Machine-learning estimates, not calculations

A Li interstitial defect adjacent to an O self-interstitial (Liᵢ–Oᵢ) in beta-gallia was studied in estimated HSE06, where its complex binding energy (Liᵢ[+] + Oᵢ[0] -> (Liᵢ–Oᵢ)[+], isolated defects minus complex) equals 0.31 eV.
In replacing Hf adjacent to a Cu interstitial defect (In_Hf–Cuᵢ) in ferroelectric orthorhombic hafnium dioxide was studied in ML-estimated HSE06, where its complex binding energy (neutral pair from neutral constituents, isolated defects minus complex) equals 4.94 eV.
Within ML-predicted HSE06, N replacing O adjacent to a Zr self-interstitial (N_O–Zrᵢ) in ordered Hf₀.₅Zr₀.₅O₂ in Pc (ordered mixed crystal) is found to have a complex binding energy (N_O[-] + Zrᵢ[2+] -> (N_O–Zrᵢ)[+], isolated defects minus complex) of 0.94 eV.
Within ML-HSE06, Cl replacing C adjacent to a N interstitial defect (Cl_C–Nᵢ) in 4H-carborundum is found to have a complex binding energy (Cl_C[-] + Nᵢ[-] -> (Cl_C–Nᵢ)[2-], isolated defects minus complex) of 1.05 eV.
A F interstitial defect adjacent to a vanadium interstitial defect in diamond cubic elemental silicon was studied in estimated HSE06, where its complex binding energy (Fᵢ[+] + vanadiumᵢ[0] -> (Fᵢ–vanadiumᵢ)[+], isolated defects minus complex) equals 1.35 eV.
Within surrogate HSE06, Si on Al's site next to interstitial K in α-Al2O3 in R-3c is found to have a complex binding energy (Si_Al[+] + Kᵢ[+] -> (Si_Al–Kᵢ)[2+], isolated defects minus complex) of -0.29 eV.
Nb replacing B adjacent to Si replacing B (Nb_B–Si_B) in h-boron nitride was studied in estimated HSE06, where its complex binding energy (Nb_B[2+] + Si_B[+] -> (Nb_B–Si_B)[3+], isolated defects minus complex) equals -1.42 eV.